These calculated values have been blurred a little, so none is exact

N_Si-Pt_Si in Si was studied in approximate HSE, where its binding energy of the complex for neutral pair from neutral constituents (energy cost of separating the pair) equals 1.19 eV.
Within approximate r²SCAN, Ti migration by the vacancy mechanism in NiSi2 in Fm-3m (fluorite-type, on Ni's site, paired with a vacancy of Ni) (remark: In r2SCAN the search met a form with two or more host atoms on other elements' sites, 1.3 eV under the path's top; The r2SCAN search in 96 sites also met a path whose top is at only about 2.2 eV) is found to have a migration energy along at least the [1 0 1] direction of 2.14 eV.
Within approximate HSE, Si on Al's site next to a vacancy of N in wurtzite AlN in P63mc is found to have a binding energy of the complex for (Si_Al–v_N)^{-1} from Si_Al^{+1} + v_N^{-2} (energy cost of separating the pair) of 2.06 eV.
Within approximate HSE, Cl_Se-v_W in 2H-WSe2 is found to have a binding energy of the complex for (Cl_Se–v_W)^{-1} from Cl_Se^{+1} + v_W^{-2} (energy cost of separating the pair) of 2.34 eV.
Within approximate HSE, Mg_Si-P_C in 4H-SiC is found to have a binding energy of the complex for p-type limit, EF = Ev (energy cost of separating the pair) of -0.01 eV.
Hf_Ge-Si_Ge in α-quartz GeO2 in P3_121, No. 152 was studied in approximate HSE, where its donor level (+1/0) below Ec equals 5.57 eV.
Na_Ca-v_F in fluorite CaF2 was studied in approximate HSE, where its binding energy of the complex for (Na_Ca–v_F)^{-2} from Na_Ca^{-1} + v_F^{-1} (energy cost of separating the pair) equals -0.25 eV.
Within approximate HSE, vacancy-assisted diffusion of substitutional arsenic on nitrogen sites in gallium nitride (GaN) (+1 charge state) is found to have a 3D migration barrier of 4.5 eV.